Surrogate-model predictions

[ML-HSE06 + spin-orbit coupling] In0.3125Al0.6875N/Al0.125Ga0.875N heterojunction on a (10−10) GaN substrate (remark: this method failed a lab check): electron barrier from In0.3125Al0.6875N into Al0.125Ga0.875N = 0.31 eV
[ML-HSE] AgAl2Ga2S9SrY in P-1, triclinic: optical permittivity ε_opt = 5.02
[ML-r²SCAN+rVV10] C15Au10F2O in P-1: CBM effective mass = 0.52 m0
[ML-HSE] BaGa4N8SrZn4 in Cm, monoclinic: predicted band gap Eg = 2.33 eV
[ML-r²SCAN] Fe2InZr3 in P4/mmm, tetragonal: bulk elastic modulus = 107 GPa
[ML-r²SCAN] GeZr(130) slab in Cmcm, orthorhombic: vacuum work function = 4.06 eV
[ML-r²SCAN] B2GeNTi3(001) slab in Cmmm, orthorhombic: vacuum work function = 4.78 eV
[ML-r²SCAN] Ba3O6PtZn in R-3c, rhombohedral, Ba/Zn site exchange, charge: 0: formation energy of a close antisite pair = 3.02 eV
[ML-r²SCAN, quasi-harmonic to first order] Re4W3 in P4/nmm, tetragonal: mean linear thermal expansion coefficient at room temperature from r2SCAN = 4.9 10⁻⁶/K
[ML-r²SCAN+rVV10] Al3Sc(111) on a Ti-terminated CaTiO3(010) substrate (remark: this method failed a lab check): interface separation energy = 1.47 J m⁻²
[ML-r²SCAN+rVV10] LiPSr in P-62m, hexagonal: mean κ_lat at room temperature with no phonon–isotope scattering (r2SCAN phonon BTE) = 4.1 W/mK
[ML-r²SCAN] Bi2HfO6Ra in R3, rhombohedral: static εr = 35.0
[ML-HSE] Cu3O10Ru2 in P21/c, monoclinic: predicted band gap Eg = 0.05 eV
[ML-r²SCAN] Tm on AlN(000-1): interfacial energy per unit area (γ_int) = 0.18 J m⁻²
[ML-r²SCAN+rVV10 with HSE06 band edges] RbSb2 in C2/m, monoclinic, substitutional O on the Sb site, Δμ at the growth limit of lowest defect ΔHf (remark: further charges may be stable): ΔHf (EF = E_VBM + Eg/2) = 1.30 eV
[ML-r²SCAN with HSE06 band edges] IrGa on AlGaSb2(001) (remark: this method failed a lab check): ΦBn = 0.46 eV
[ML-DD-r²SCANH with spin-orbit coupling] I2O4ThY2 in I4/mmm, tetragonal: predicted band gap Eg = 4.88 eV
[ML-r²SCAN+rVV10] Ni(001) on a MoC(10−10) substrate (remark: this method failed a lab check): interface separation energy = 5.16 J m⁻²
[ML-r²SCAN] Ga3Re23Ti3 in R3m, rhombohedral: bulk elastic modulus = 313 GPa
[ML-r²SCAN+rVV10] (ZnO)0.68(TeO2)0.17(WO3)0.15 glass (remark: a learned potential made the glass): ΔEf = -1.71 eV per atom
[ML-r²SCAN] As3Ga4GeO15Sr10Y in P63/mmc, hexagonal: CBM effective mass = 0.35 m0
[ML-HSE] CsK2PaSe4 in P2/m, monoclinic: predicted band gap Eg = 2.16 eV
[ML-r²SCAN with HSE06 band edges] arsenopyrite (AsFeS), substitutional Cl on the S site, Δμ at the growth limit of lowest defect ΔHf (remark: further charges may be stable): ΔHf (EF = E_VBM + Eg/2) = 1.75 eV
[ML-r²SCAN] CaGe7N10 in Pc, monoclinic, at T = 300 K: kL (no isotope scattering) = 4.3 W/mK
[ML-r²SCAN+U] MnO3Sb in P-1, triclinic, at T = 300 K: kL (no isotope scattering) = 2.97 W/mK
[ML-HSE06 + spin-orbit coupling] Al0.5Ga0.5As/In0.3125Al0.125Ga0.5625As0.625P0.375 heterojunction on a (110) GaAs substrate (remark: this method failed a lab check): electron barrier from Al0.5Ga0.5As into In0.3125Al0.125Ga0.5625As0.625P0.375 = -0.28 eV
[ML-HSE] Bi2O12RuSbW2 in C2, monoclinic: E_form = -1.55 eV per atom
[ML-r²SCAN] PdBi2 on β-Ga2O3(100): interfacial energy per unit area (γ_int) = 1.06 J m⁻²
[ML-r²SCAN] amorphous Al52La37Mg11 (remark: a learned potential made the glass): density = 4.56 g cm⁻³
[an ML model of a dielectric-dependent hybrid + spin-orbit coupling] LaInO3/Ba0.5Sr0.5Sn0.75Ge0.25O3 on BaHf0.25Ti0.75O3(001) (remark: this method failed a lab check): hole barrier from LaInO3 into Ba0.5Sr0.5Sn0.75Ge0.25O3 = 0.58 eV
[ML-r²SCAN+U+rVV10] Br8CdCl8Ni7 in I4cm, tetragonal: hole effective mass = 2.06 m0
[ML-r²SCAN] film of OsHf on a-ZrO2 (remark: a learned potential made the glass; this method failed a lab check): effective workfunction Φ_eff = 3.77 eV